Approximate values from a learned model for real and hypothetical materials

| crystal | method | remark | n-type Schottky barrier height [eV] |
|---|---|---|---|
| RhGe on H-terminated diamond(111) | ML-r2SCAN with HSE06 band edges | this method failed a lab check | 4.8 |